# Surrogate-model predictions for real and hypothetical materials

Formula  Symmetry  System  Method  Remark  Result
KSeSF3  P42/n  -  ML-DFT (r2SCAN)  without LO-TO splitting  top zone-centre optical mode 608 cm⁻¹
a-Ge0.28Si0.24S0.48  -  -  ML-r²SCAN+rVV10  a learned potential made the glass  Young's modulus 28.0 GPa
triclinic La2W2O9  -  F_O defect  ML-r²SCAN with HSE06 band edges  further charges may be stable  transition level ε(+/0) measured from the VBM 3.74 eV
MgSrZrO(PO4)2  Pnma  -  ML-r²SCAN+U  -  effective hole mass 5.3 m_e
MgV on amorphous HfO2  -  -  ML-DFT (r2SCAN)  a learned potential made the glass; this method failed a lab check  effective work function 3.30 eV
YPd3 on ZnO(10-10)  -  -  ML-DFT (r2SCAN)  -  interfacial energy per unit area (γ_int) -0.57 J m⁻²
monolayer PtTe2 on HfN(100)  -  -  ML-r²SCAN+rVV10  -  Wad (unrelaxed) 1.59 J m⁻²
La2Lu2O  R3m, #160  -  ML-r²SCAN+rVV10  -  estimated energy band gap 0.00 eV
Sr5Sn2P6  Pbam, #55  strontium vacancy migration, ion charge: 2, path: the easiest  ML-r²SCAN+rVV10 on a learned potential's paths  -  diffusion barrier 0.73 eV
a-Ge0.06As0.17Sb0.04Te0.73  -  -  ML-r²SCAN+rVV10  a learned potential made the glass  Young's modulus 19.5 GPa
Ba0.5Pb0.5Hf0.75Sn0.25O3/PbZrO3 interface (substrate: KSbO3(001))  -  -  an ML model of a dielectric-dependent hybrid + SOC  this method failed a lab check  conduction-band offset (second layer minus the first layer) -0.54 eV
a-Sn0.59Hf0.41O2  -  -  ML-DFT (r2SCAN)  a learned potential made the glass  low-frequency dielectric constant 16.0